Within ML-r2SCAN, rhombohedral Co₃Yb₄Ge (R3̄m, #166) is found to have a mean interband ε2 from 800 to 2500 nm of 35.3.

Within ML-r2SCAN, Ni12HPt8C14 (I4/mmm) is found to have a Debye temperature of 422 K.